# Estimates from a network trained on simulations for materials that may not exist (not simulated directly)

compound, space group, theory, remark, top zone-centre optical mode [cm^-1]
PuCuNaTe3, "Cmcm, no. 63", ML-r2SCAN+rVV10, without LO-TO splitting, 182
Ti2ZrCa3C3O15, "C2/c, no. 15", ML-PBE0, without LO-TO splitting, 1501
TlAg4F7, "F-43m, no. 216", ML-r2SCAN meta-GGA, without LO-TO splitting, 432
Ti7Zr5O24, "P2, no. 3", ML-r2SCAN meta-GGA, without LO-TO splitting, 823
Ca2SiTiN4, "I-4m2, no. 119", ML-r2SCAN meta-GGA, without LO-TO splitting, 918
Ba26TmO26N, Fm-3m, ML-r2SCAN meta-GGA, without LO-TO splitting, 457
CoRb3O2, "P42/mnm, no. 136", ML-r2SCAN+rVV10, without LO-TO splitting, 737
Mo2RbC2Br7, "Pmmn, no. 59", ML-r2SCAN+U+rVV10, without LO-TO splitting, 1156